Estimated by a model fitted to DFT

With ML-estimated r²SCAN+rVV10, we obtain for a P2$_1$/m ZrSe$_3$(001)/Fd$\bar{3}$m Ca$_2$Nb$_2$O$_7$(110) junction a work of separation W$_{sep}$ of 0.28 J m-2.
With ML-estimated r²SCAN+rVV10, we obtain for a P4$_2$/mnm Ti$_2$N(210)/I4/mmm TaNi$_2$(001) junction a work of separation W$_{sep}$ of 4.09 J m-2.
Calculations on a Pm$\bar{3}$m Ni$_3$Si(110)/R$\bar{3}$m TlBiS$_2$(10$\bar{1}$4) junction with ML-estimated r²SCAN+rVV10 (remark: this method failed a lab check: work of separation) yield a work of separation W$_{sep}$ of 2.29 J m-2.
With ML-estimated r²SCAN+rVV10, we obtain for a Pm$\bar{3}$m TbMg(110)/Im$\bar{3}$m W(111) junction a work of separation W$_{sep}$ of 3.21 J m-2.
Calculations on a Fm$\bar{3}$m Al(100)/Pmmn Cu$_3$Sn(100) junction with ML-estimated r²SCAN+rVV10 yield a work of separation W$_{sep}$ of 2.07 J m-2.
With ML-estimated r²SCAN+rVV10, we obtain for a P4$_2$/mnm RuO$_2$(110)/I4$_1$md TaP(103) junction a work of separation W$_{sep}$ of 1.8 J m-2.
With ML-estimated r²SCAN+rVV10, we obtain for a Fm$\bar{3}$m Cs$_2$SnCl$_6$(100)/I4/mmm Ca$_4$As$_2$O(001) junction a work of separation W$_{sep}$ of 0.21 J m-2.
With ML-estimated r²SCAN+rVV10, we obtain for a Pnma BaCO$_3$(001)/Fm$\bar{3}$m LiBr(110) junction a work of separation W$_{sep}$ of 0.61 J m-2.
With ML-estimated r²SCAN+rVV10, we obtain for a P6$_3$/mmc Er(10$\bar{1}$1)/Pm$\bar{3}$m HoTl(110) junction a work of separation W$_{sep}$ of 2.26 J m-2.
Calculations on an Im$\bar{3}$m Cs(100)/P6/mmm NdGa$_2$(10$\bar{1}$2) junction with ML-estimated r²SCAN+rVV10 yield a work of separation W$_{sep}$ of 0.87 J m-2.
Calculations on Cmcm TiSi2(010) on Pm-3n V3Sb(100) with ML-estimated r²SCAN+rVV10 yield a work of separation W$_{sep}$ of 4.27 J m-2.
Calculations on CuZn(110)/V$_2$O$_5$(001) with ML-estimated r²SCAN+rVV10 (remark: this method failed a lab check: a work of adhesion's change between two substrates) yield a work of separation W$_{sep}$ of 1.12 J m-2.
Calculations on Au(111)/WO$_3$(010) with ML-estimated r²SCAN+rVV10 (remark: this method failed a lab check: a work of adhesion's change between two substrates) yield a work of separation W$_{sep}$ of 0.38 J m-2.
Calculations on I-42m Cu2CdSnTe4(101) on Pnma K2SO4(001) with ML-estimated r²SCAN+rVV10 yield a work of separation W$_{sep}$ of 0.21 J m-2.
Calculations on a C2/m NbTe$_2$(20$\bar{1}$)/Fm$\bar{3}$m ThN(111) junction with ML-estimated r²SCAN+rVV10 yield a work of separation W$_{sep}$ of 2.45 J m-2.
Calculations on a Fm$\bar{3}$m Co$_2$FeAl(111)/P4/mmm CuAu(001) junction with ML-estimated r²SCAN+rVV10 yield a work of separation W$_{sep}$ of 4.08 J m-2.
With ML-estimated r²SCAN+rVV10, we obtain for a P2$_1$2$_1$2 As$_2$SO$_6$(001)/I4$_1$22 CdAs$_2$(110) junction a work of separation W$_{sep}$ of 0.59 J m-2.
With ML-estimated r²SCAN+rVV10, we obtain for an I4/mcm Hf$_2$Si(211)/R$\bar{3}$m Ti$_5$Al$_2$C$_3$(0001) junction a work of separation W$_{sep}$ of 4 J m-2.
With ML-estimated r²SCAN+rVV10, we obtain for Cmcm BaZnOS(010) on P4/nmm CaHCl(001) a work of separation W$_{sep}$ of 0.41 J m-2.
With ML-estimated r²SCAN+rVV10, we obtain for a P4/mbm YB$_4$(100)/Pnma Ru$_2$Si(001) junction a work of separation W$_{sep}$ of 3.32 J m-2.
Calculations on a P6$_3$/mmc Sm(0001)/I$\bar{4}$2d AgGaTe$_2$(110) junction with ML-estimated r²SCAN+rVV10 (remark: this method failed a lab check: work of separation) yield a work of separation W$_{sep}$ of 1.82 J m-2.
Calculations on Ir(001)/SnO$_2$(101) with ML-estimated r²SCAN+rVV10 (remark: this method failed a lab check: a work of adhesion's change between two substrates) yield a work of separation W$_{sep}$ of 2.35 J m-2.
With ML-estimated r²SCAN+rVV10, we obtain for a Pbcn W$_2$C(101)/R$\bar{3}$m Tl$_2$O(0001) junction (remark: this method failed a lab check: work of separation) a work of separation W$_{sep}$ of 1.47 J m-2.
Calculations on a Fm$\bar{3}$m Rh(110)/Fm$\bar{3}$m NaCl(110) junction with ML-estimated r²SCAN+rVV10 (remark: this method failed a lab check: work of separation) yield a work of separation W$_{sep}$ of 0.87 J m-2.
With ML-estimated r²SCAN+rVV10, we obtain for Pm-3m Fe4N(100) on Pnma YScO3(100) (remark: this method failed a lab check: work of separation) a work of separation W$_{sep}$ of 2.15 J m-2.
Calculations on an I4/mcm Cr$_5$B$_3$(112)/Pm$\bar{3}$m HoTl(100) junction with ML-estimated r²SCAN+rVV10 yield a work of separation W$_{sep}$ of 3.94 J m-2.
With ML-estimated r²SCAN+rVV10, we obtain for a P6$_3$/mmc Ru(10$\bar{1}$1)/P4/nmm ZrSiSe(001) junction a work of separation W$_{sep}$ of 1.97 J m-2.
Calculations on a Pm$\bar{3}$m LaB$_6$(111)/R$\bar{3}$ MgTiO$_3$(0001) junction with ML-estimated r²SCAN+rVV10 (remark: this method failed a lab check: work of separation) yield a work of separation W$_{sep}$ of 0.85 J m-2.
Calculations on a Cmcm NiB(111)/Pm$\bar{3}$m SrHg(110) junction with ML-estimated r²SCAN+rVV10 yield a work of separation W$_{sep}$ of 2.13 J m-2.
With ML-estimated r²SCAN+rVV10, we obtain for I4/mmm Y2BiO2(001) on Fm-3m Cu(111) a work of separation W$_{sep}$ of 2.85 J m-2.
Calculations on a F$\bar{4}$3m CdS(100)/Pnma LaYO$_3$(100) junction with ML-estimated r²SCAN+rVV10 yield a work of separation W$_{sep}$ of 0.86 J m-2.
With ML-estimated r²SCAN+rVV10, we obtain for a P6$_3$/mmc Hf(0001)/Pnma LaInO$_3$(110) junction (remark: this method failed a lab check: work of separation) a work of separation W$_{sep}$ of 3.64 J m-2.